Estimated by a model fitted to DFT

We ran ML-predicted r2SCAN+rVV10 on C15 LuIr2(111) on cubic scandium dodecaboride (111) and found that its work of separation is 5.97 J/m².

We ran ML-predicted r2SCAN+rVV10 on magnesium(0001)/B-terminated magnesium diboride (10−14) (remark: this method has passed no lab check, and failed one on pairs that react) and found that its work of separation is 1.58 J/m².